Estimated by a model fitted to DFT

ML-predicted r²SCAN+rVV10 run on TiN (100)/TaNi₂ (001) interface finished: ideal work of separation (W_sep) = 4 J m-2
ML-predicted r²SCAN+rVV10 run on MoC (101̄0)/FeSe₂ (010) interface (remark: this method failed a lab check: work of separation) finished: ideal work of separation (W_sep) = 1.5 J m-2
ML-predicted r²SCAN+rVV10 run on HoTe (100)/Hf₃AlN (001) interface finished: ideal work of separation (W_sep) = 1.8 J m-2
ML-predicted r²SCAN+rVV10 run on Pd(111) on AlPO4(10−12) (berlinite structure) (remark: this method failed a lab check: a work of adhesion's change between two substrates) finished: separation work = 0.6 J m-2
ML-predicted r²SCAN+rVV10 run on Pnma Ni3B(001) on C2/m TiO(201) finished: ideal work of separation (W_sep) = 3.4 J m-2
ML-predicted r²SCAN+rVV10 run on β-Co (100)/ferroelectric orthorhombic HfO₂ (110) interface (remark: this method failed a lab check: work of separation) finished: ideal work of separation (W_sep) = 1.9 J m-2
ML-predicted r²SCAN+rVV10 run on Au (100)/ZrGe (010) interface finished: ideal work of separation (W_sep) = 2.7 J m-2
ML-predicted r²SCAN+rVV10 run on Sn(100) on NbSi2(0001) (C40 structure) (remark: this method has passed no lab check, and failed one on pairs that react) finished: separation work = 1.9 J m-2
ML-predicted r²SCAN+rVV10 run on I4/mcm CuAl2(101) on Pnma LaScO3(100) (remark: this method failed a lab check: work of separation) finished: ideal work of separation (W_sep) = 1.4 J m-2
ML-predicted r²SCAN+rVV10 run on MoSi₂ (001)/ThRh₃ (111) interface finished: ideal work of separation (W_sep) = 4.1 J m-2
ML-predicted r²SCAN+rVV10 run on NdTe (100)/TiNiSn (110) interface (remark: this method failed a lab check: work of separation) finished: ideal work of separation (W_sep) = 1.7 J m-2
ML-predicted r²SCAN+rVV10 run on Nb₂GaC (0001)/Ti (101̄1) interface finished: ideal work of separation (W_sep) = 4.6 J m-2
ML-predicted r²SCAN+rVV10 run on CuTe (001)/AgScO₂ (011̄2) interface (remark: this method failed a lab check: work of separation) finished: ideal work of separation (W_sep) = 0.4 J m-2
ML-predicted r²SCAN+rVV10 run on Pmmn TaNi3(001) on Pmn21 Ag3AsS4(010) (remark: this method failed a lab check: work of separation) finished: ideal work of separation (W_sep) = 2.2 J m-2
ML-predicted r²SCAN+rVV10 run on Ti₅Se₄ (110)/Cr₃C₂ (001) interface finished: ideal work of separation (W_sep) = 2.3 J m-2
ML-predicted r²SCAN+rVV10 run on MgB₉N (101̄1)/MgF₂ (101) interface finished: ideal work of separation (W_sep) = 0.8 J m-2
ML-predicted r²SCAN+rVV10 run on TiGe₂ (001)/Na (100) interface finished: ideal work of separation (W_sep) = 0.9 J m-2
ML-predicted r²SCAN+rVV10 run on IrO₂ (100)/SnSb₂Te₄ (0001) interface (remark: this method failed a lab check: work of separation) finished: ideal work of separation (W_sep) = 0.9 J m-2
ML-predicted r²SCAN+rVV10 run on Cu (111)/BiOF (001) interface (remark: this method failed a lab check: work of separation) finished: ideal work of separation (W_sep) = 0.7 J m-2
ML-predicted r²SCAN+rVV10 run on Co₂AlSi₂ (0001)/Ti (0001) interface finished: ideal work of separation (W_sep) = 4.5 J m-2
ML-predicted r²SCAN+rVV10 run on Fe₂B (211)/Ti (101̄0) interface finished: ideal work of separation (W_sep) = 5.2 J m-2
ML-predicted r²SCAN+rVV10 run on V₂C (110)/Ta (110) interface finished: ideal work of separation (W_sep) = 4.5 J m-2
ML-predicted r²SCAN+rVV10 run on P6/mmm VB2(10-12) on P21/c Ag2SiS3(001) (remark: this method failed a lab check: work of separation) finished: ideal work of separation (W_sep) = 2 J m-2
ML-predicted r²SCAN+rVV10 run on YbIn (111)/ZrSi₂ (001) interface finished: ideal work of separation (W_sep) = 2 J m-2
ML-predicted r²SCAN+rVV10 run on Y₅Si₃ (101̄0)/RbO (013) interface (remark: this method failed a lab check: work of separation) finished: ideal work of separation (W_sep) = 0.3 J m-2
ML-predicted r²SCAN+rVV10 run on CrB₄ (100)/InTe (110) interface finished: ideal work of separation (W_sep) = 2.3 J m-2
ML-predicted r²SCAN+rVV10 run on Ti₂N (110)/PbI₂ (0001) [4H polytype] interface (remark: this method failed a lab check: work of separation) finished: ideal work of separation (W_sep) = 1.3 J m-2
ML-predicted r²SCAN+rVV10 run on Nb (100)/TiSe (101̄0) interface finished: ideal work of separation (W_sep) = 2.6 J m-2
ML-predicted r²SCAN+rVV10 run on In (101) on a Mo₂N (101) substrate (remark: this method has passed no lab check, and failed one on pairs that react) finished: separation work = 2.2 J m-2
ML-predicted r²SCAN+rVV10 run on TiGa₃ (101)/Cu₂MgSiS₄ (010) interface (remark: this method failed a lab check: work of separation) finished: ideal work of separation (W_sep) = 1 J m-2
ML-predicted r²SCAN+rVV10 run on Ca(111) on Si3N4(10−10) (α-silicon nitride structure) (remark: this method failed its lab check) finished: separation work = 2.8 J m-2
ML-predicted r²SCAN+rVV10 run on C2/m Ni3Sn4(20-1) on P4/mmm CoPt(101) finished: ideal work of separation (W_sep) = 2.9 J m-2